Estimates for ideal, clean interfaces

- P-4m2 Ga2AsP(100) [zincblende (110)] on P63/mmc YSF(10-10): ML-estimated r²SCAN+rVV10 separation work 0.76 J/m^2
- MgB₄(001)/InPS₄(100) junction: ML-estimated r²SCAN+rVV10 separation work 1.75 J/m^2
- P63/mcm Y5Si3(0001) on R-3m KLaS2(0001): ML-estimated r²SCAN+rVV10 (remark: this method failed a lab check: work of separation) separation work 1.05 J/m^2
- Nb₃B₄(001)/BaS₃(001) junction: ML-estimated r²SCAN+rVV10 (remark: this method failed a lab check: work of separation) separation work 3.11 J/m^2
- Im-3m Mo(110) on P4/mbm Ta3B2(100): ML-estimated r²SCAN+rVV10 separation work 5.3 J/m^2
- CaP(101̄0)/LaRhO₃(001) junction: ML-estimated r²SCAN+rVV10 separation work 2.52 J/m^2
- TaAs(103)/Zn₃Mo₂O₉(001) junction: ML-estimated r²SCAN+rVV10 (remark: this method failed a lab check: work of separation) separation work 0.69 J/m^2
- As₂Te₃(001)/SrIn₂P₂(0001) junction: ML-estimated r²SCAN+rVV10 separation work 0.99 J/m^2